Surrogate-model predictions for real and hypothetical materials (not calculations)

Task: estimate the ML-r2SCANh result for SrSiP2 in #92.
Answer: electronic permittivity 7.7

Q: What does ML-r2SCAN give for amorphous Ga44Sn31Al25 oxide (remark: a learned potential made the glass)?
A: The static dielectric constant is 12.

Task: estimate the ML-r2SCAN with hybrid band edges result for the Ge0.8Si0.2O1.22N0.52/Ge interface (remark: a learned potential made the glass; this method failed a lab check).
Answer: electron barrier 1.5 eV

Task: estimate the ML-r2SCAN result for Hf6CuMo3Pd16 in #162.
Answer: bulk modulus 190 GPa

Task: estimate the ML-r2SCAN+rVV10 result for amorphous Ge–Si–Te (31 at.% Ge, 8 at.% Si and 61 at.% Te) (remark: a learned potential made the glass).
Answer: Young's modulus 23 GPa

Q: What does ML-r2SCAN give for CdNiBi in #216?
A: The resistivity at 300 K is 12 μΩ cm.

Q: What does ML-r2SCAN+rVV10 give for TiCoNi2Sb4 in #166?
A: The formation energy is -0.2 eV/atom.

Q: What does ML-r2SCAN give for Ba2MoPbO6(116) surface in #139?
A: The ionization potential is 4.9 eV.